Estimates, from a fitted model

# ML-estimated Debye temperature Θ_D [kelvin]; ML-estimated formation enthalpy [eV/atom]; ML-estimated shear modulus [GPa]; ML-estimated volume per atom [Å³]; ML-estimated thermal conductivity [W/mK]
AgTaSe2: 182 -0.68 29 20.6 4.8
Fe0.28Ni0.72 intermetallic: 462 -0.10 80 11.20 140
BiRh2: 216 -0.11 46 16.92 8
Tm3Pt intermetallic: 160 -0.79 21 25.4 2.8
Mg(Si2Os3)2: 350 -0.32 110 13.51 15
NiAg(SO4)2: 343 -1.29 25 12.05 2.3
ErGePd2: 240 -0.95 36 17.44 9
indium iridium oxide In2Ir2O7: 403 -1.33 80 11.42 7.6